Values estimated by a neural network for real and hypothetical materials:

ML-r2SCAN meta-GGA gives PtRh$_5$Mg$_2$B$_2$ in P2/c an elastic stiffness constant C$_{44}$ of 80.7 GPa.
ML-r²SCAN and HSE06 predicts that Nb$_2$ZrO$_6$ in P4$_2$/mnm has an elastic stiffness constant C$_{44}$ of 87.4 GPa.
ML-r2SCAN meta-GGA gives TaTi$_2$P in P4/mmm an elastic stiffness constant C$_{44}$ of 105.7 GPa.
ML-r²SCAN+rVV10 gives C$_{18}$H$_{14}$O$_4$ in P$\bar{1}$ an elastic stiffness constant C$_{44}$ of 7.1 GPa.
ML-r2SCAN meta-GGA gives PtCu$_3$W$_2$ in P6$_3$/mmc an elastic stiffness constant C$_{44}$ of 102.9 GPa.
ML-r2SCAN meta-GGA predicts that Zn$_7$Cu$_5$Sr in Imm2 has an elastic stiffness constant C$_{44}$ of 30.1 GPa.
ML-r2SCAN meta-GGA gives Y4AuGaC2 in P-6m2 an elastic stiffness constant C$_{44}$ of 38.5 GPa.
ML-r2SCAN meta-GGA predicts that Sn$_9$FeMg$_3$Si$_5$ in Pmm2 has an elastic stiffness constant C$_{44}$ of 28.0 GPa.
ML-r2SCAN meta-GGA predicts that SnZn$_2$SiN$_4$ in Pmn2$_1$ has an elastic stiffness constant C$_{44}$ of 86.4 GPa.
ML-r2SCAN meta-GGA predicts that Ga$_{10}$Mg$_{20}$Ge in Immm has an elastic stiffness constant C$_{44}$ of 25.8 GPa.
ML-r2SCAN meta-GGA gives PdSmAs in P$\bar{6}$m2 an elastic stiffness constant C$_{44}$ of 40.1 GPa.
ML-r2SCAN meta-GGA predicts that SnMg$_2$La in P6$_3$/mcm has an elastic stiffness constant C$_{44}$ of 33.0 GPa.
ML-r2SCAN meta-GGA gives Sn$_6$Cu$_6$Ca in Immm an elastic stiffness constant C$_{44}$ of 32.8 GPa.
ML-r2SCAN meta-GGA gives Pd3Tl2Se2 in P-3m1 an elastic stiffness constant C$_{44}$ of 15.0 GPa.
ML-r2SCAN meta-GGA gives Rh5Mg2Sn in I4/mmm an elastic stiffness constant C$_{44}$ of 114.4 GPa.
ML-r2SCAN meta-GGA predicts that Ni$_8$GaLa$_2$Ge$_7$ in P$\bar{3}$m1 has an elastic stiffness constant C$_{44}$ of 45.6 GPa.
ML-r2SCAN meta-GGA predicts that PtMn$_2$Ge in Imm2 has an elastic stiffness constant C$_{44}$ of 51.8 GPa.
ML-r2SCAN meta-GGA predicts that PtCrNb$_6$ in Pm$\bar{3}$ has an elastic stiffness constant C$_{44}$ of 67.1 GPa.
ML-r2SCAN meta-GGA predicts that Al$_4$Mg$_2$Ca in P4mm has an elastic stiffness constant C$_{44}$ of 29.1 GPa.
ML-r2SCAN meta-GGA gives Sb5Ga3 in Pbam an elastic stiffness constant C$_{44}$ of 24.4 GPa.
ML-r2SCAN meta-GGA predicts that Cr$_4$Ni$_5$Te$_8$Rh in Pmm2 has an elastic stiffness constant C$_{44}$ of 30.3 GPa.
ML-r2SCAN meta-GGA gives VGeF6 in Pmma an elastic stiffness constant C$_{44}$ of 26.0 GPa.
ML-r2SCAN meta-GGA predicts that LaPuH6Pd3 in C2/m has an elastic stiffness constant C$_{44}$ of 34.9 GPa.
ML-r2SCAN meta-GGA predicts that Fe$_2$AcPN in Cmcm has an elastic stiffness constant C$_{44}$ of 78.5 GPa.